Note: every value here is a machine-learned estimate of the named method's result; none was calculated or measured. Some random noise has been added.

According to estimated DFT-r2SCAN, the interface segregation energy (lowest-energy interface site minus semiconductor bulk site) for one sulfur atom in an interstitial position located at the Si (001)/Pd boundary (remark: an idealized interface) equals -2.2 eV.
Note that the estimated DFT-HSE06 total binding energy (neutral cluster relative to all its separate neutral parts, positive if bound) for a vacancy decorated with one Ga and one Mg on adjacent substitutional sites in diamond cubic Si (Fd3̄m) is 3.9 eV.
Turning to the barium-lanthanum pair (Ba_{Ga}–La_{Ga}) in GaSb, the estimated DFT-HSE06 binding energy Eb (> 0 is attractive) for neutral pair from neutral constituents amounts to about 1.38 eV.
Note that the estimated r2SCAN+rVV10 separation energy per unit area (after relaxation, impurity kept on the side that minimizes the energy) for a film of Pd (001) on C-terminated WC (0001) with boron at 2/3 monolayer coverage at the interface (remark: this method has passed no lab check, and failed one on pairs that react) is 2.30 J/m^2.
This section concerns the C_Ce-Fe_i associate in fluorite CeO2, whose E_bind (neutral defects, isolated defects minus complex) in estimated DFT-HSE06 is 4.6 eV.
We report the estimated DFT-HSE06 binding energy of the complex for neutral pair from neutral constituents (> 0 is attractive) for Ga-site Sr next to an In monovacancy in CuAu-I ordered In0.5Ga0.5As (ordered mixed crystal) as about 1.2 eV.
The table lists the estimated DFT-r2SCAN dopant segregation energy (positive if the dopant prefers the semiconductor interior to every interface site) for a single platinum interstitial at an interface site in the VN/Si (111) stack (remark: an idealized interface) as -0.7 eV.
For a single sodium interstitial at the plane of contact between amorphous Nb2O5 and Si (001) (remark: an idealized interface; a learned potential made the glass), the dopant segregation energy at the estimated DFT-r2SCAN level of theory is -3.52 eV.
Question: For an interstitial molybdenum atom trapped by the vacancy-centred P3V cluster in α-Ge, what is the interstitial detachment energy (cost of moving the added interstitial far from the cluster, all species neutral) in estimated DFT-HSE06? Answer: 3.4 eV.
This section concerns interstitial sulfur sitting between the amorphous Y0.8Sr0.2O1.4 film and the Si (001) surface (remark: an idealized interface; a learned potential made the glass), whose dopant segregation energy in estimated DFT-r2SCAN is -2.2 eV.
At the estimated DFT-r2SCAN level, the segregation energy for a single tantalum interstitial sitting between the HfGe (FeB type) film and the Si (111) surface (remark: an idealized interface) is about -3.2 eV.
